Estimated by a model fitted to DFT

{"formula": "2H-AlN", "case": "Fe interstitial paired with Hf occupying one Al site at nearest-neighbour distance", "xc": "surrogate HSE06", "remark": "shallow levels aren't counted", "transition level above valence band (+2/+1) [eV]": 2.55}
{"formula": "4H-SiC", "sg": "P63mc", "case": "Sc on Si's site next to interstitial vanadium (V, which isn't a vacancy)", "xc": "ML-predicted HSE06 hybrid DFT", "remark": "shallow levels aren't counted", "transition level above valence band (+2/+1) [eV]": 1.04}
{"formula": "alpha-Al2O3", "sg": "R-3c", "case": "substitutional Sn on the Al site and a vacant Al site side by side", "xc": "surrogate HSE06", "remark": "shallow levels aren't counted", "transition level above valence band (+2/+1) [eV]": 0.56}
{"formula": "HfZrO4", "sg": "Pc", "case": "Re_Zr-Si_Hf complex, an ordered alloy", "xc": "ML-estimated HSE06", "remark": "shallow levels aren't counted", "thermodynamic +1/0 level above the valence band [eV]": 3.76}
{"formula": "polar orthorhombic HfO2", "case": "nearest-neighbour configuration of one Li atom in an interstitial position and Si at a site normally held by O", "xc": "estimated HSE06", "binding energy (positive if they attract) (Si_O(+6) + Li_i(+1) → Si_O–Li_i(+7)) [eV]": -0.79}
{"formula": "zinc-blende InP", "case": "single Fe atom replacing In directly beside the S-on-P substitution", "xc": "estimated HSE06", "remark": "shallow levels aren't counted", "position of the +1/0 level above the VBM [eV]": 0.22}
{"formula": "monoclinic Ga2O3", "case": "V_Ga vacancy next to a V_Ga vacancy", "xc": "ML-HSE06", "equilibrium binding energy at mid-gap [eV]": 0.56}
{"formula": "wurtzite GaN", "case": "Hf_Ga-Sb_Ga complex", "xc": "estimated HSE06", "remark": "shallow levels aren't counted", "location of ε(+3/+2) above the valence band edge [eV]": 2.83}
{"formula": "BN", "sg": "F-43m", "case": "Al in place of one B atom paired with S substituting for N", "xc": "ML-HSE06", "binding energy, neutral complex from neutral partners [eV]": -0.63}
{"formula": "zinc-blende CdTe", "case": "0 state of vacancy-mediated Sn_Cd (V_Cd partner)", "xc": "ML-estimated HSE06", "hopping barrier for long-range diffusion [eV]": 1.81}
{"formula": "β-Si3N4", "sg": "P63/m", "case": "nearest-neighbor pair of Nb in place of one Si atom and Li on the Si site", "xc": "ML-HSE06", "fixed-charge binding energy for Li_Si(-2) + Nb_Si(+1) → Li_Si–Nb_Si(-1) [eV]": 1.79}
{"formula": "diamond cubic Si", "sg": "No. 227", "case": "antimony at a substitutional site neighboring a vanadium interstitial", "xc": "ML-HSE06", "binding energy E_b (E_F at midgap, > 0 is attractive) [eV]": -0.2}
{"formula": "zinc-blende GaAs", "case": "Ag_Ga-As_Ga pair", "xc": "ML-predicted HSE06", "remark": "shallow levels aren't counted", "ε(-1/-2) referenced to the valence band edge [eV]": 1.35}
{"formula": "Si2N2O", "sg": "Cmc21", "case": "Ga_Si substitutional defect with substitutional O on the N site as its nearest neighbour", "xc": "ML-predicted HSE06", "remark": "shallow levels aren't counted", "ε(+1/0) referenced to the valence band edge [eV]": 0.02}
{"formula": "α-quartz SiO2", "case": "single Zn atom replacing Si immediately neighbouring K at a site normally held by Si", "xc": "ML-estimated HSE06", "remark": "shallow levels aren't counted", "location of ε(-1/-2) above the valence band edge [eV]": 3.17}
{"formula": "zincite (ZnO)", "case": "C interstitial beside a Cl_O substitution", "xc": "surrogate HSE06", "association energy for Cl_O(+1) + C_i(+1) → Cl_O–C_i(+2) [eV]": -0.91}